Machine-learned estimates follow: all values approximate what the named method would give, and none is a calculation or measurement. Some random noise has been added.

The surrogate r²SCAN segregation energy (best interface site versus semiconductor bulk, negative values favour pile-up) for an extra Al atom between lattice sites at the boundary between Si(111) and a film of Au (remark: an idealized interface) is -3.4 eV.
Using surrogate HSE06, we find that the sequential binding energy (energy with which the preformed neutral cluster holds one further neutral interstitial) for a single Zr interstitial added to the CV cluster in diamond-cubic Ge is 4.7 eV.
The surrogate HSE06 binding energy (positive if they attract) (between neutral defects) for a N–Cl defect pair (N_i–Cl_O) in Cu2O (Pn-3m) is 2.5 eV.
[surrogate HSE06] The binding energy of the added interstitial for an interstitial vanadium atom trapped by a vacant site bordered by four Be in substitutional positions in diamond-cubic Ge (Fd-3m) (remark: all defects neutral) is about 2.0 eV.
At the surrogate r²SCAN level, the segregation energy (energy change on moving the dopant from inside the semiconductor to its most stable interface site) for the Ta interstitial at the boundary between Si(100) and a film of Ni₂In₃ (relaxed from COD 1538148) (remark: an idealized interface) is -2.1 eV.
For reference, the surrogate HSE06 binding energy of the complex (energy released on pairing) for neutral pair from neutral constituents for a Fe_i-Nb_i pair in diamond-cubic germanium is 2.0 eV.
[surrogate HSE06] The binding energy of the complex (positive means attraction) for neutral defects for Re on Ge's site next to Ru on Si's site in zinc-blende SiGe (F-43m, an ordered alloy) is 1.22 eV.
The interfacial work of separation (both surfaces relaxed, impurity retained by the one that binds it more strongly) for the TiN(001)/Ti-terminated 312 MAX-type Ti₃AlC₂(0001) interface after the addition of 6.2 atoms of H per square nanometre (remark: this method has passed no lab check, and failed one on pairs that react), according to surrogate r2SCAN+rVV10, is about 1.81 J m⁻².
Note on the complex formed when the Ni interstitial joins a dopant-vacancy complex of composition C4V in diamond cubic Si (Fd-3m): interstitial trapping energy (energy before capture minus energy after, neutral charge states throughout) with surrogate HSE06 is 1.22 eV.
The binding energy (positive if they attract) (between neutral defects) for the Ta–Zr complex (TaGe–ZrGe) in α-germanium, according to surrogate HSE06, is about 1.99 eV.
The entry for H on Ge's site next to O on Si's site in zinc-blende SiGe (F-43m, an ordered alloy) records the surrogate HSE06 binding energy (positive if they attract) (between neutral defects) as 2.0 eV.
For a nearest-neighbor Hf_In–Zn_i pair in zinc-blende indium(III) phosphide, the E_bind for neutral defects (> 0 is attractive) at the surrogate HSE06 level of theory is about 0.51 eV.
